Approximate values: calculated results with some random noise added.

Turning to a Pt₂Si/InGaP₂ (001) Schottky contact (remark: this method failed a lab check: a barrier's change between two contacts on one III–V crystal; this method failed a lab check: a barrier's change between two nitrides or other such compounds on Si or Ge), the approximate r2SCAN with HSE06 band edges hole Schottky barrier amounts to about 0.86 eV.
For the transition level ε(0/2−) measured from the VBM for a complex of a C substitutional on B and a Mg substitutional on B in BN (#216), the approximate r²SCAN value is about 4.66 eV.
Modelling a complex of a S substitutional on O and a Ti substitutional on Hf in monoclinic HfO₂ (#14) with approximate HSE06, one finds that the metastable transition level ε(+/0) measured from the VBM is 1.66 eV.
Next is silicon contacted by amorphous Ni₀.₅₀Si₀.₅₀ (sample 3) with In in place of Si at site 4 of plane 3 (4 neighboring Si atoms), where approximate r2SCAN (VASP, relaxed, spin orbit: False) puts the electron barrier height shift at 0.41 eV.
When a missing Be atom in bromellite (BeO) is treated with approximate HSE06, the transition level ε(0/−) measured from the VBM is about 1.51 eV.
Density functional theory with approximate HSE06 puts the interfacial segregation energy (Si bulk reference) for substitutional Sb on Ge or Si sites at the Si₀.₅Ge₀.₅/Si(110) interface (1.19 x 10^14 cm^-2) (remark: the alloy is an ordered stand-in) at about 0.05 eV.
The conduction band lineup (PrSF measured from PdS₂) for the tetragonal PrSF (001)/orthorhombic PdS₂ (001) heterojunction (remark: 4f levels left out), according to approximate r2SCAN+rVV10 with HSE06 band edges, is about -0.3 eV.
